{"formula": "SrCa5O6", "sg": "C2/m", "case": "Li_Sr center", "xc": "ML-r²SCAN with HSE06 band edges", "remark": "further charges may be stable", "transition level above valence band (0/-1) [eV]": 0.87}
{"formula": "Na10In2Br3Cl9", "sg": "C222_1", "case": "Zn_In center", "xc": "ML-DD-RSH-CAM", "remark": "further charges may be stable", "transition level above valence band (0/-1) [eV]": 3.33}
{"formula": "triclinic dimagnesium diborate", "case": "C_O center", "xc": "ML-DFT-HSE06", "remark": "further charges may be stable", "transition level above valence band (0/-1) [eV]": 3.01}
{"formula": "Mg6Se5S", "sg": "C2/m", "case": "Li on Mg's site", "xc": "ML-r²SCAN with HSE06 band edges", "remark": "further charges may be stable", "transition level above valence band (0/-1) [eV]": 0.16}
{"formula": "GeAs2S", "sg": "Pmn2_1", "case": "Ge_i center", "xc": "ML-DFT-HSE06", "remark": "further charges may be stable", "transition level above valence band (0/-1) [eV]": 0.84}
{"formula": "Tl7TeSe17O30", "sg": "Cc", "case": "Cl on O's site", "xc": "ML-DFT-HSE06", "remark": "further charges may be stable", "transition level above valence band (0/-1) [eV]": 0.97}
{"formula": "AgPCeGaTe4", "sg": "I-4", "case": "V_P center", "xc": "ML-DFT-HSE06", "remark": "further charges may be stable", "transition level above valence band (0/-1) [eV]": 0.44}
{"formula": "Sr9Ca17PbO27", "sg": "R3m", "case": "Sr_Ca center", "xc": "ML-DFT-HSE06", "remark": "further charges may be stable", "transition level above valence band (0/-1) [eV]": 3.71}
{"formula": "BaAu2GeS4", "sg": "Pban", "case": "V_Au center", "xc": "ML-r²SCAN+rVV10 with HSE06 band edges", "remark": "further charges may be stable", "transition level above valence band (0/-1) [eV]": 0.20}
{"formula": "Cu2HgGeSeS3", "sg": "Cm", "case": "Cl on Se's site", "xc": "ML-DD-RSH-CAM", "remark": "further charges may be stable", "transition level above valence band (0/-1) [eV]": 1.47}
{"formula": "WMoSe2S2", "sg": "P-6m2", "case": "Nb_W center", "xc": "ML-DFT-HSE06", "remark": "further charges may be stable", "transition level above valence band (0/-1) [eV]": 0.06}
{"formula": "Ca8B5N10I", "sg": "Imma", "case": "C_N center", "xc": "ML-r²SCAN with HSE06 band edges", "remark": "further charges may be stable", "transition level above valence band (0/-1) [eV]": 1.65}
{"formula": "Ba2Nd2ZnGe2Sb2O15", "sg": "P-4m2", "case": "Ag_Zn center", "xc": "ML-DFT-HSE06", "remark": "further charges may be stable; 4f levels left out", "transition level above valence band (0/-1) [eV]": 1.70}
{"formula": "CsAu2F7", "sg": "C2/c", "case": "Al_F center", "xc": "ML-r²SCAN with HSE06 band edges", "remark": "further charges may be stable", "transition level above valence band (0/-1) [eV]": 3.19}
{"formula": "TeSe3O", "sg": "P2_1/m", "case": "Se_Te center", "xc": "ML-r²SCAN+rVV10 with HSE06 band edges", "remark": "further charges may be stable", "transition level above valence band (0/-1) [eV]": 1.07}
{"formula": "sodium orthogermanate", "sg": "P-1", "case": "N_O center", "xc": "ML-r²SCAN with HSE06 band edges", "remark": "further charges may be stable", "transition level above valence band (0/-1) [eV]": 3.22}
{"formula": "Mg3CrTa3N8", "sg": "R-3m", "case": "Ni on N's site", "xc": "ML-r²SCAN with HSE06 band edges", "remark": "further charges may be stable", "transition level above valence band (0/-1) [eV]": 1.21}
{"formula": "AgMg2GaTe4", "sg": "I-42m", "case": "Mg_Ga center", "xc": "ML-r²SCAN+rVV10 with HSE06 band edges", "remark": "further charges may be stable", "transition level above valence band (0/-1) [eV]": 0.18}
{"formula": "stillwellite-type LaSiBO5", "sg": "P3_1", "case": "F_O center", "xc": "ML-r²SCAN with HSE06 band edges", "remark": "further charges may be stable", "transition level above valence band (0/-1) [eV]": 5.65}
{"formula": "Sr6ZrO8", "sg": "Fm-3m", "case": "Nb on Zr's site", "xc": "ML-r²SCAN with HSE06 band edges", "remark": "further charges may be stable", "transition level above valence band (0/-1) [eV]": 5.01}
{"formula": "GeS2", "sg": "Fdd2", "case": "Sc on Ge's site", "xc": "ML-r²SCAN+rVV10 with HSE06 band edges", "remark": "further charges may be stable", "transition level above valence band (0/-1) [eV]": 1.14}
{"formula": "Ba2BiSbO6", "sg": "R-3", "case": "C on O's site", "xc": "ML-DFT-HSE06", "remark": "further charges may be stable", "transition level above valence band (0/-1) [eV]": 1.48}
{"formula": "antifluorite dimagnesium plumbide", "case": "V_Pb center", "xc": "ML-r²SCAN with HSE06 band edges", "remark": "further charges may be stable", "transition level above valence band (0/-1) [eV]": 0.26}
{"formula": "ZnZrNb2O8", "sg": "P2", "case": "Al_Zr center", "xc": "ML-DFT-HSE06", "remark": "further charges may be stable", "transition level above valence band (0/-1) [eV]": 0.93}
{"formula": "ScSbSe3", "sg": "R3m", "case": "C_Sb center", "xc": "ML-r²SCAN+rVV10 with HSE06 band edges", "remark": "further charges may be stable", "transition level above valence band (0/-1) [eV]": 0.00}
{"formula": "Sr2Bi2O5", "sg": "P2_1/m", "case": "Pb_Bi center", "xc": "ML-DFT-HSE06", "remark": "further charges may be stable", "transition level above valence band (0/-1) [eV]": 1.17}
{"formula": "Sr2Ca4Ge3O12", "sg": "Imm2", "case": "Ni on O's site", "xc": "ML-r²SCAN with HSE06 band edges", "remark": "further charges may be stable", "transition level above valence band (0/-1) [eV]": 3.46}
{"formula": "BiTeO4", "sg": "C2", "case": "P_O center", "xc": "ML-r²SCAN with HSE06 band edges", "remark": "further charges may be stable", "transition level above valence band (0/-1) [eV]": 2.23}
{"formula": "Zr3TiO8", "sg": "P-43m", "case": "Nb_Zr center", "xc": "ML-r²SCAN with HSE06 band edges", "remark": "further charges may be stable", "transition level above valence band (0/-1) [eV]": 4.39}
{"formula": "GeSi4C5", "sg": "I-4", "case": "V_C center", "xc": "ML-DFT-HSE06", "remark": "further charges may be stable", "transition level above valence band (0/-1) [eV]": 2.60}
{"formula": "strontium selenate", "sg": "Pnma", "case": "Li_Sr center", "xc": "ML-r²SCAN with HSE06 band edges", "remark": "further charges may be stable", "transition level above valence band (0/-1) [eV]": 1.72}